Output of a DFT surrogate.

According to ML-r2SCAN+rVV10 with HSE06 band edges, monolayer SnO on graphite (remark: this method failed a lab check) has an electron barrier of 2.38 eV.
According to ML-r²SCAN, Mn on amorphous ZrO2 with 7 O/nm² between them (remark: a learned potential made the glass) has a unrelaxed work of separation of 2.84 J/m².
According to ML-DD-RSH-CAM, F on S's site in BaS2 (C2/c) (remark: further charges may be stable) has a transition level above valence band (+1/0) of 1.40 eV.
At the ML-r2SCAN with hybrid band edges level, the amorphous Si0.6Ho0.4O1.8/GaN interface (remark: a learned potential made the glass; this method failed a lab check; 4f levels left out) shows an electron barrier of 3.05 eV.
According to ML-r2SCAN+rVV10, orthorhombic FrGdCdTe3(150) (#63) (from the bulk band edges) has an ionization energy of 4.62 eV.
According to ML-r²SCAN, rhombohedral La3N4H3 (#160) has a formation energy of -1.07 eV/atom.
At the ML-r²SCAN level, amorphous Si52Sr32Ta16 oxynitride with 37% N (remark: a learned potential made the glass) shows a predicted gap with tail states of 2.86 eV.
At the ML-r2SCAN+rVV10 level, monolayer ZrNCl on IrTe2 shows a unrelaxed work of separation of 0.22 J/m².
At the ML model of a dielectric-dependent hybrid+SOC level, LaAlO3/YAl0.75Sc0.25O3 on a (001) K0.5Na0.5Ta0.75Nb0.25O3 substrate (remark: this method failed a lab check) shows an electron barrier from the first layer into the second of 1.37 eV.
According to ML-HSE, orthorhombic CsFeH4(001) (#62) (from the bulk band edges) has an ionization energy of 5.13 eV.
At the ML-HSE level, Sn-site vanadium in orthorhombic BaSnS3 (#62) (remark: further charges may be stable) shows a transition level above valence band (+1/0) of 0.21 eV.
At the ML-r2SCAN+rVV10 with HSE06 band edges level, a tetragonal ZnF2 (110)/cubic GaAs (110) heterostructure shows a valence offset (film less substrate) of -4.66 eV.
At the ML-r2SCAN+rVV10 level, amorphous Si91Ca9 oxynitride with 50% N (remark: a learned potential made the glass) shows a Young's modulus of 148 GPa.
At the ML model of a dielectric-dependent hybrid+SOC level, LaInO3/LaYO3 on PrScO3(001) (remark: this method failed a lab check) shows a hole barrier from the first layer into the second of 0.25 eV.
At the ML-HSE06+SOC level, Al0.1875Ga0.8125As/GaAs0.5625Sb0.4375 on a (001) InP substrate (remark: this method failed a lab check) shows an electron barrier from the first layer into the second of 0.06 eV.
At the ML-r2SCAN, quasi-harmonic to first order level, CrPdSi (Pnma) shows a mean linear thermal expansion at 300 K by r2SCAN of 11.7 10⁻⁶/K.